Values estimated by a neural network for materials that may not exist.

formula  space group  system  method  remark  result
Ir (iridium)  Fm-3m  dilute Mn solute  ML-DFT (r2SCAN)  -  impurity solution energy relative to its pure element -0.92 eV
CoFe<sub>2</sub>V<sub>3</sub>(AsO<sub>4</sub>)<sub>6</sub>  P1  -  ML-r2SCAN+U  -  bulk modulus 118 GPa
amorphous SiNbON (24 at.% Si, 12.9 at.% Nb, 28.4 at.% O and 34.7 at.% N)  -  -  ML-r2SCAN+rVV10  a learned potential made the glass  Young modulus 141 GPa
amorphous Lu1O1.09N0.27 on GaAs  -  -  ML-r2SCAN with hybrid band edges  a learned potential made the glass; this method failed a lab check  conduction band offset ΔE<sub>c</sub> (positive if lower in GaAs) 1.48 eV
interface of In<sub>0.125</sub>Al<sub>0.8125</sub>Ga<sub>0.0625</sub>As<sub>0.6875</sub>P<sub>0.3125</sub> with Ga<sub>0.4375</sub>Al<sub>0.5625</sub>As (substrate: GaAs(001))  -  -  ML-HSE06 with spin–orbit coupling  this method failed a lab check  conduction band offset ΔE<sub>c</sub> (positive if lower in In<sub>0.125</sub>Al<sub>0.8125</sub>Ga<sub>0.0625</sub>As<sub>0.6875</sub>P<sub>0.3125</sub>) 0.24 eV
ordered Mg<sub>0.25</sub>Zn<sub>0.75</sub>Au  R-3m  -  ML-DFT (r2SCAN)  -  E<sub>form</sub> -0.32 eV/atom
two-layer NaW<sub>2</sub>O<sub>2</sub>Br<sub>6</sub>  -  -  ML-r2SCAN+rVV10  this method failed a lab check  W<sub>sep</sub> 0.242 J/m2
a-ZrO<sub>2</sub>–Mo<sub>3</sub>Be interface  -  -  ML-DFT (r2SCAN)  a learned potential made the glass  rigid work of separation 2.97 J/m2
Ba<sub>3</sub>HfFe<sub>3</sub>Co<sub>4</sub>W<sub>4</sub>  I4/mmm  -  ML-hybrid DFT (HSE06)  -  estimated band gap 0.00 eV
Ca<sub>15</sub>PtGe<sub>16</sub>N<sub>32</sub>  I-4  neutral V<sub>N</sub>, N-rich  ML-DFT (r2SCAN)  -  E<sub>f</sub> 0.59 eV
ordered Hf<sub>0.75</sub>Ti<sub>0.25</sub>O<sub>2</sub>  P-1  Hf<sub>i</sub>  ML-DD-RSH-CAM  further charges may be stable  (0/-) charge transition level above the VBM 5.17 eV
PdPtIn  C2/m  -  ML-DFT (PBEsol)  -  bulk resistivity at room temperature 6.7 μΩ-cm
La<sub>3</sub>Au<sub>2</sub>Cu<sub>3</sub>  P-62m  -  ML-DFT (r2SCAN)  -  estimated band gap 0.00 eV
LiCa<sub>4</sub>AlGe<sub>4</sub>  Pc  -  ML-DFT (r2SCAN)  -  E<sub>form</sub> -0.65 eV/atom
interface of La<sub>0.5</sub>Bi<sub>0.5</sub>Al<sub>0.75</sub>Sc<sub>0.25</sub>O<sub>3</sub> with LaSc<sub>0.25</sub>Al<sub>0.75</sub>O<sub>3</sub> (substrate: SrTiO<sub>3</sub>(001))  -  -  an ML model of a dielectric-dependent hybrid with spin–orbit coupling  this method failed a lab check  valence band offset ΔE<sub>v</sub> (positive if lower in LaAl<sub>0.75</sub>Sc<sub>0.25</sub>O<sub>3</sub>) 0.36 eV
As<sub>28</sub>Se<sub>5</sub>  Pc  -  ML-r2SCAN+rVV10  -  elastic shear modulus 16.0 GPa
ordered BeTe<sub>0.8</sub>S<sub>0.2</sub>  I-4m2  -  ML-r2SCAN+rVV10  -  elastic shear modulus 46.2 GPa
1L-GaTe/Hf(0001) interface  -  -  ML-r2SCAN+rVV10 with HSE06 band edges  this method failed a lab check  φ<sub>Bn</sub> 0.73 eV
BaSO4  P21/m  interstitial O  ML-r2SCAN+rVV10 with HSE06 band edges  further charges may be stable  (0/-) charge transition level above the VBM 3.23 eV
amorphous Mg82Ta18 oxide  -  -  ML-r2SCAN with HSE06's shift  a learned potential made the glass; this method failed a lab check  estimated Tauc bandgap E<sub>g</sub> 4.98 eV
Ni<sub>6</sub>IrCu(0001) surface  P-6m2  -  ML-DFT (r2SCAN)  -  E<sub>vac</sub> − E<sub>F</sub> 5.02 eV
KSnP(10-10) surface  P6<sub>3</sub>mc  -  ML-DFT (r2SCAN)  -  surface formation energy 0.52 J/m2
Ba3Sr3ScSi3Ge2  R3m  -  ML-hybrid DFT (HSE06)  -  estimated band gap 0.00 eV
C<sub>12</sub>H<sub>13</sub>BBr<sub>2</sub>O<sub>4</sub>  P-1  -  ML-r2SCAN+rVV10  -  electron effective mass 5.8 m0
BeAs<sub>2</sub>  C2/c  C<sub>As</sub>  ML-hybrid DFT (HSE06)  further charges may be stable  (0/-) charge transition level above the VBM 0.02 eV
MnInAl<sub>2</sub>  I-43m  -  ML-DFT (r2SCAN)  -  free-carrier plasma frequency 2.72 eV
RhPd<sub>7</sub>Pt<sub>4</sub>(0001) surface  P-3m1  -  ML-DFT (r2SCAN)  -  E<sub>vac</sub> − E<sub>F</sub> 5.28 eV
ordered W<sub>0.25</sub>Mo<sub>0.75</sub>Se<sub>2</sub>(10-1) surface  Cm  -  ML-DFT (r2SCAN)  -  ionisation energy 5.15 eV
Hf<sub>5</sub>Ge<sub>3</sub>(10-10)/AlSb(110) stack  -  -  ML-r2SCAN+rVV10 with HSE06 band edges  this method failed a lab check  φ<sub>Bn</sub> 0.93 eV
Sn<sub>2</sub>Se<sub>3</sub> (tin sesquiselenide)  P4/nmm  -  ML-r2SCAN+rVV10  -  elastic shear modulus 16.9 GPa
interface of BiLuO<sub>3</sub> with Sr<sub>0.5</sub>Ba<sub>0.5</sub>HfO<sub>3</sub> (substrate: Ba<sub>0.5</sub>Sr<sub>0.5</sub>Zr<sub>0.75</sub>Sn<sub>0.25</sub>O<sub>3</sub>(001))  -  -  an ML model of a dielectric-dependent hybrid with spin–orbit coupling  this method failed a lab check  valence band offset ΔE<sub>v</sub> (positive if lower in Ba<sub>0.5</sub>Sr<sub>0.5</sub>HfO<sub>3</sub>) 1.23 eV
Pd<sub>3</sub>Sn  Pmmn  migration of the Pd vacancy, path: the easiest  ML-r2SCAN on a learned potential's paths  -  migration energy ΔE<sub>m</sub> 0.83 eV